Estimates, from a fitted model

# ML-estimated atomic volume Ω [Å³]; ML-estimated heat of formation [eV per atom]
Pt0.92Ir0.08Pd2, 14.8 0.00
RbBiPd2O4, 16.2 -1.1
TlCu2P2S7, 22 -0.37
SrH8C2S2N2O4 (P3221), 12.3 -0.9
PrSn0.9In0.1Ag2, 23 -0.49
Ba5Cd2As5F (Cmcm), 29 -1.4
Al2Si0.935O4.408F1.81H0.19, 9.4 -3.5
SrCaGd2O5, 14.9 -3.5
Li3Ca0.2Sr0.8MnN3, 11.6 -0.73
CsLu5Te8, 35 -1.5
W2Ge2Se5, 22 -0.39
Rb2VO2F3, 17.5 -2.8
CoH4Se2NO8, 11.2 -0.8
AgBC, 11.2 0.24
K2ErP4O6F5, 16.6 -2.8
ordered Ge0.5Si1.5Ir, 15.3 -0.49
K4CuCl2O2, 23 -1.7
Na3PCO8, 12.7 -1.8
F9NbOSb, 15.7 -2.6
Na5Zr2FeF15, 13.0 -3.4
BaTe3Sn2, 35 -0.8
AgMnCrSe4, 22 -0.54
Sr5Dy8Mg4O21, 13.5 -3.5
H7IN2O2, 11.2 -0.48